Estimated by a model fitted to DFT

- monoclinic hafnium oxide in P2₁/c, #14, lutetium–oxygen defect pair (Lu_{Hf}–Oᵢ): ML-estimated HSE06 hybrid DFT association energy (positive means attraction) for (Lu_{Hf}-Oᵢ)⁻³ from Lu_{Hf}⁻¹ + Oᵢ⁻² -0.13 eV